Estimated by a model fitted to DFT

crystal & functional & remark & result \\
\hline
Pnma Pt3Ge2(100) on R-3m NaLuS2(0001) & surrogate r2SCAN+rVV10 & this method failed a lab check: work of separation & ideal work of separation (W_sep) 0.67 J m-2 \\
NiAs (10-10) on GaSb (110) & surrogate r2SCAN+rVV10 & this method failed a lab check: work of separation & ideal work of separation (W_sep) 0.84 J m-2 \\
NbC (100) on As2Se3 (010) & surrogate r2SCAN+rVV10 & this method failed a lab check: work of separation & ideal work of separation (W_sep) 0.52 J m-2 \\
Ag (111)/PdSi (111) & surrogate r2SCAN+rVV10 & this method has passed no lab check, and failed one on pairs that react & separation work 2.06 J m-2 \\
TaSi2 (10-11) on rhombohedral InSe (0001) & surrogate r2SCAN+rVV10 & this method failed a lab check: work of separation & ideal work of separation (W_sep) 0.54 J m-2 \\
V(110) on LiNbO3(11−20) (lithium niobate structure) & surrogate r2SCAN+rVV10 & this method failed a lab check: a work of adhesion's change between two substrates & separation work 2.99 J m-2 \\
Fm-3m ThN(100) on P63/mmc Ti3SiC2(0001) & surrogate r2SCAN+rVV10 & - & ideal work of separation (W_sep) 2.86 J m-2 \\
P63/mmc Ti3AlC2(0001) on Cmc21 Ge2ON2(010) & surrogate r2SCAN+rVV10 & this method failed a lab check: work of separation & ideal work of separation (W_sep) 4.88 J m-2 \\
WC (10-11) on MoC (11-20) & surrogate r2SCAN+rVV10 & - & ideal work of separation (W_sep) 5.05 J m-2 \\
Co2MnSi (110) on FePt (001) & surrogate r2SCAN+rVV10 & - & ideal work of separation (W_sep) 4.53 J m-2 \\
Co2Si (100) on K2PtCl4 (001) & surrogate r2SCAN+rVV10 & this method failed a lab check: work of separation & ideal work of separation (W_sep) 1.02 J m-2 \\
SrTl (100) on CdZnTe2 (001) [zincblende (100)] & surrogate r2SCAN+rVV10 & this method failed a lab check: work of separation & ideal work of separation (W_sep) 1.31 J m-2 \\
Pd2Si (11-21) on Sr (10-10) & surrogate r2SCAN+rVV10 & - & ideal work of separation (W_sep) 2.13 J m-2 \\
Mo5Si3 (100) on NdSe (100) & surrogate r2SCAN+rVV10 & - & ideal work of separation (W_sep) 2.3 J m-2 \\
LiRhO2 (10-14) on ZnGa2O4 (100) & surrogate r2SCAN+rVV10 & - & ideal work of separation (W_sep) 1.58 J m-2 \\
AlTi4N3 (0001) on AlSb (111)B & surrogate r2SCAN+rVV10 & this method failed a lab check: work of separation & ideal work of separation (W_sep) 3.38 J m-2 \\
Rh2P (111) on TlBr (110) & surrogate r2SCAN+rVV10 & this method failed a lab check: work of separation & ideal work of separation (W_sep) 0.89 J m-2 \\
MoC (10-10) on Al (110) & surrogate r2SCAN+rVV10 & - & ideal work of separation (W_sep) 3.66 J m-2 \\
Pm-3m ZrIr3(100) on P63/mmc NiSb(0001) & surrogate r2SCAN+rVV10 & - & ideal work of separation (W_sep) 4.06 J m-2 \\
Y2MoO6 (100) on CuBSe2 (101) & surrogate r2SCAN+rVV10 & - & ideal work of separation (W_sep) 0.85 J m-2 \\
SrHg (100) on LaPt2 (100) & surrogate r2SCAN+rVV10 & - & ideal work of separation (W_sep) 1.99 J m-2 \\
SrAg5 (10-10) on BeAl2O4 (100) & surrogate r2SCAN+rVV10 & this method failed a lab check: work of separation & ideal work of separation (W_sep) 2.6 J m-2 \\
Cd (0001)/C49-type TiSi2 (010) & surrogate r2SCAN+rVV10 & this method has passed no lab check, and failed one on pairs that react & separation work 1.46 J m-2 \\
TbZn (111) on CaCd2P2 (0001) & surrogate r2SCAN+rVV10 & this method failed a lab check: work of separation & ideal work of separation (W_sep) 1.84 J m-2 \\